Machine-learning estimates, not calculations

* monoclinic hafnia, Mg–Lu complex ($\mathrm{Mg_{Hf}}$–$\mathrm{Lu_{Hf}}$): surrogate hybrid DFT (HSE06) binding energy of the complex (Fermi level at the conduction band minimum, energy cost of separating the pair) -0.33 eV